Machine-learning estimates, not calculations

film of Fm-3m Pd (110) on Cmc2₁ Si₂N₂O (010) by ML-estimated r2SCAN+rVV10 (remark: this method failed a lab check: work of separation) => work of interfacial separation 2.13 J/m^2
P4/mmm CoPt(100) on Pnma SrCaSi(001) by ML-estimated r2SCAN+rVV10 (remark: this method failed a lab check: work of separation) => work of interfacial separation 2.96 J/m^2
Fm-3m SrCl2(111) on Pmmm KAuO2(010) by ML-estimated r2SCAN+rVV10 => work of interfacial separation 0.14 J/m^2
C2/c Cu6Sn5(100) on Cmcm Al2TiO5(010) by ML-estimated r2SCAN+rVV10 (remark: this method failed a lab check: work of separation) => work of interfacial separation 0.62 J/m^2
film of P6/mmm LaGa₂ (10-11) on P6₃/mmc K₃Sb (10-10) by ML-estimated r2SCAN+rVV10 (remark: this method failed a lab check: work of separation) => work of interfacial separation 0.73 J/m^2
film of Pnma PtSi (101) on Cmcm YSi (001) by ML-estimated r2SCAN+rVV10 => work of interfacial separation 2.24 J/m^2
film of Pm-3m LaZn (110) on I4/m Nb₂₁S₈ (110) by ML-estimated r2SCAN+rVV10 => work of interfacial separation 2.98 J/m^2
film of P-3m1 MgAl₂C₂ (10-11) on I4/mmm Sr₂TiO₄ (110) by ML-estimated r2SCAN+rVV10 => work of interfacial separation 1.72 J/m^2
film of Fd-3m Bi₂Ir₂O₇ (110) on Cmc2₁ BaZnF₄ (010) by ML-estimated r2SCAN+rVV10 (remark: this method failed a lab check: work of separation) => work of interfacial separation 0.68 J/m^2
film of Pm-3m NbO (110) on I4₁/amd BaCu₂O₂ (001) by ML-estimated r2SCAN+rVV10 (remark: this method failed a lab check: work of separation) => work of interfacial separation 1.63 J/m^2
Cu₃Au (111)/HfN (110) stack by ML-estimated r2SCAN+rVV10 (remark: this method has passed no lab check, and failed one on pairs that react) => work of separation (WoS) 3.07 J/m^2
film of I4/mcm Mo₅Si₃ (110) on Pnma NdScO₃ (001) by ML-estimated r2SCAN+rVV10 (remark: this method failed a lab check: work of separation) => work of interfacial separation 1.88 J/m^2
R32 Ni3S2(10-11) on I4/mcm W2B(211) by ML-estimated r2SCAN+rVV10 => work of interfacial separation 3.12 J/m^2
film of I4/mcm Ba₃TiS₅ (001) on F-43m GaSb (100) by ML-estimated r2SCAN+rVV10 => work of interfacial separation 0.9 J/m^2
film of Pm-3m MgPd (110) on Pm-3m LuMg (100) by ML-estimated r2SCAN+rVV10 => work of interfacial separation 2.65 J/m^2
Pm-3m TlBr(110) on Pmc21 ScAlN2(110) [wurtzite (10-10)] by ML-estimated r2SCAN+rVV10 => work of interfacial separation 1.07 J/m^2
film of Pbcn V₂C (010) on Pm-3m LaPd₃ (111) by ML-estimated r2SCAN+rVV10 => work of interfacial separation 3.14 J/m^2
film of Fd-3m Si (110) on R3m RbIO₃ (11-20) by ML-estimated r2SCAN+rVV10 => work of interfacial separation 2.17 J/m^2
film of I4/mcm Mo₂B (101) on P4/nmm CaHCl (001) by ML-estimated r2SCAN+rVV10 (remark: this method failed a lab check: work of separation) => work of interfacial separation 0.77 J/m^2
film of P-6m2 WN (0001) on Pm-3m YMg (100) by ML-estimated r2SCAN+rVV10 => work of interfacial separation 5.31 J/m^2
film of R-3m RbSmS₂ (10-14) on Fm-3m SnF₃ (100) by ML-estimated r2SCAN+rVV10 => work of interfacial separation 0.66 J/m^2
film of R32 Ni₃Se₂ (11-20) on R-3m MgCN₂ (01-12) by ML-estimated r2SCAN+rVV10 (remark: this method failed a lab check: work of separation) => work of interfacial separation 0.93 J/m^2
film of Im-3m Ta (100) on R-3c ScBO₃ (10-14) by ML-estimated r2SCAN+rVV10 (remark: this method failed a lab check: work of separation) => work of interfacial separation 1.32 J/m^2
film of I4/mcm CuAl₂ (110) on P6₃/mmc Sr (10-10) by ML-estimated r2SCAN+rVV10 => work of interfacial separation 1.72 J/m^2
film of P3₁21 AlPO₄ (10-10) on R-3c InBO₃ (10-11) by ML-estimated r2SCAN+rVV10 => work of interfacial separation 1.79 J/m^2
film of Pm-3m YB₆ (110) on Cmcm NiB (111) by ML-estimated r2SCAN+rVV10 => work of interfacial separation 2.61 J/m^2
P63/mmc K3Bi(0001) on P6322 CaTa4O11(11-20) by ML-estimated r2SCAN+rVV10 => work of interfacial separation 1.22 J/m^2
film of Pnma CaTiO₃ (001) on P2₁/c LaTaO₄ (001) by ML-estimated r2SCAN+rVV10 => work of interfacial separation 1.33 J/m^2
film of Pmmn CuTe (001) on I-42m Cu₂ZnGeSe₄ (101) by ML-estimated r2SCAN+rVV10 (remark: this method failed a lab check: work of separation) => work of interfacial separation 0.23 J/m^2
Pm-3m FeRh(110) on Pm-3m YPt3(110) by ML-estimated r2SCAN+rVV10 => work of interfacial separation 4.38 J/m^2
film of I4/mmm WSi₂ (001) on P4/mbm Ta₃B₂ (100) by ML-estimated r2SCAN+rVV10 => work of interfacial separation 4.95 J/m^2
film of Imm2 Cu₂GeTe₃ (010) on Pbcn W₂C (010) by ML-estimated r2SCAN+rVV10 => work of interfacial separation 2.39 J/m^2